Machine-learning estimates, not calculations

Compound; Symmetry; System; Theory; Result
InGaZnO4; P2/m; first-neighbour pair formed by Sn at a site normally held by In and Be occupying one Zn site, an ordered alloy; surrogate HSE06; binding energy for E_F pinned at the valence band's top -0.31 eV
β-Si3N4; -; complex of substitutional Mn on the Si sublattice and Nb on the Si site; ML-predicted HSE06; binding energy (positive if they attract) (Mn_Si(-1) + Nb_Si(+1) → Mn_Si–Nb_Si(0)) 1.18 eV
4H-SiC; P63mc; substitutional In on the C site and C at an interstitial site side by side; surrogate HSE06; energy released by the reaction In_C(-1) + C_i(+1) → In_C–C_i(0) 1.69 eV
diamond cubic Si; Fd-3m; P on Si's site next to interstitial vanadium (V, which isn't a vacancy); ML-hybrid DFT (HSE06); binding energy (positive if they attract) (P_Si(+1) + vanadium_i(+1) → P_Si–vanadium_i(+2)) -0.3 eV
alpha-Al2O3; R-3c; Sc occupying one Al site adjacent to Ta at a site normally held by Al; ML-predicted HSE06; binding energy (positive if they attract) (Fermi level at the valence band's top) -0.06 eV
zinc-blende GaAs; F-43m; Li occupying one Ga site and the As_Ga substitutional defect side by side; estimated HSE06; neutral-state association energy 2.24 eV
GaN; -; tellurium replacing nitrogen adjacent to interstitial vanadium; estimated HSE06; binding energy for (Te(N)–vanadium(i)) (q = +1) formed from Te(N) (q = +1) + vanadium(i) (q = 0) (positive means attraction) 0.42 eV
wurtzite ZnO; -; nearest-neighbour configuration of a single Ge atom replacing Zn and the Zn vacancy; ML-estimated HSE06; defect-pair binding energy for Ge_Zn(+2) + v_Zn(0) → Ge_Zn–v_Zn(+2) 0.81 eV
monoclinic HfO2; -; Re at a site normally held by Hf and Zr substituting for Hf side by side; ML-estimated HSE06; pair binding energy for a Fermi level at mid-gap 0 eV
cuprite Cu2O; -; Ga_Cu-Zn_Cu complex; estimated HSE06; binding energy (positive if they attract) (Ga_Cu(0) + Zn_Cu(+1) → Ga_Cu–Zn_Cu(+1)) 0.22 eV
zinc-blende CdTe; -; O in place of one Te atom next to Zn in place of one Cd atom; surrogate HSE06; reaction energy gain for O_Te(0) + Zn_Cd(0) → O_Te–Zn_Cd(0) -0.02 eV
rhombohedral LaAlO3; -; Hf_Al-In_Al complex; ML-estimated HSE06; Fermi-level-dependent binding energy at the conduction band's bottom 0.06 eV
zinc-blende ZnS; -; Ba on Zn's site next to Ga on Zn's site; estimated HSE06; binding energy of the pair in charge state -1 0.2 eV
HfZrO4; Pc; one O atom in an interstitial position in the first coordination shell of Mg occupying one Zr site, an ordered alloy; ML-predicted HSE06; binding energy (positive if they attract) (Mg_Zr(0) + O_i(0) → Mg_Zr–O_i(0)) 1.61 eV
bulk hexagonal BN; -; Li occupying one B site paired with one Cu atom in an interstitial position at nearest-neighbour distance; estimated HSE06; neutral binding energy 5.92 eV
bulk 2H-WSe2; -; Li_W-H_i complex; surrogate HSE06; energy gain upon Li_W(-3) + H_i(+1) → Li_W–H_i(-2) 1.78 eV
bixbyite In2O3; Ia-3; Te_O substitutional defect next to the Sn-on-In substitution; surrogate HSE06; binding energy (attraction positive) for Sn_In(+1) + Te_O(+6) → Sn_In–Te_O(+7) -1.84 eV
rutile GeO2; -; nearest-neighbor pair of Zn substituting for Ge and Sn substituting for Ge; surrogate HSE06; binding energy (positive if they attract) (Sn_Ge(0) + Zn_Ge(0) → Sn_Ge–Zn_Ge(0)) 0.12 eV
ZrSiO4; I41/amd; Ti at a site normally held by Si with a single Ca atom replacing Si as its nearest neighbour; estimated HSE06; binding energy in the neutral charge state 0.43 eV
monoclinic ZrO2; -; Cl on the O sublattice and a single Cd atom replacing Zr side by side; surrogate HSE06; binding energy evaluated at the conduction band's bottom 1 eV
Si2N2O; Cmc21; Al on Si's site next to interstitial Cl; surrogate HSE06; binding energy (positive if they attract) (Al_Si(-1) + Cl_i(0) → Al_Si–Cl_i(-1)) 0.51 eV
diamond-cubic Ge; -; nearest-neighbor pair of P at a Ge site and Au on the Ge site; estimated HSE06; pair binding energy for a Fermi level at mid-gap 0.7 eV
zinc-blende ZnTe; -; extra Ni atom between lattice sites immediately neighbouring one Ga atom in place of a host Zn atom; ML-HSE06; pair binding energy at total charge +1 0.17 eV
wurtzite AlN; -; nearest-neighbor pair of interstitial H and Ti in place of one Al atom; ML-HSE06; charge-neutral pair binding energy 2.6 eV
zinc-blende GaP; -; Ge on the Ga site next to a Sc atom occupying a Ga site; ML-predicted HSE06; binding energy (positive if they attract) (between neutral defects) 0.03 eV
tetragonal SrTiO3; I4/mcm; Al occupying one Sr site and Ga substituting for Ti on neighbouring sites; ML-HSE06; complex binding energy, Al_Sr(+1) + Ga_Ti(-1) → Al_Sr–Ga_Ti(0) 0.06 eV
rutile SnO2; P42/mnm; F on the O sublattice and Cu substituting for Sn side by side; estimated HSE06; charge-conserving binding energy for Cu_Sn(0) + F_O(+1) → Cu_Sn–F_O(+1) 0.76 eV
beta-Ga2O3; C2/m; B_Ga-V_O pair; estimated HSE06; binding energy of the 0 complex 0.08 eV
zinc-blende AlAs; -; P on the As site paired with the Al vacancy; surrogate HSE06; binding energy evaluated at the valence band's top 0.18 eV
CuAu-type InGaAs2; -; Sr-on-Ga substitution with the Na interstitial as its nearest neighbour, an ordered alloy; ML-HSE06; neutral binding energy 1.07 eV
HfSiO4; I41/amd; Fe on Hf's site next to La on Si's site; estimated HSE06; binding energy of the pair in charge state +1 1.26 eV
bixbyite Y2O3; -; nearest-neighbour configuration of a single Ga atom replacing Y and Al at a site normally held by Y; estimated HSE06; complex binding energy, Al_Y(0) + Ga_Y(0) → Al_Y–Ga_Y(0) 0.45 eV